Surrogate-model predictions

The N interstitial with one Se atom in place of a host Si atom as its nearest neighbour in 4H-SiC (P63mc) was studied in ML-HSE06, where its fixed-charge binding energy for Se_Si(+1) + N_i(-1) → Se_Si–N_i(0) equals 1.27 eV.
Within surrogate HSE06, an aluminum atom occupying a hafnium site next to a Cu_i interstitial in monoclinic HfO2 (remark: shallow levels aren't counted) is found to have a distance of the 0/-2 level below the conduction band of 0.54 eV.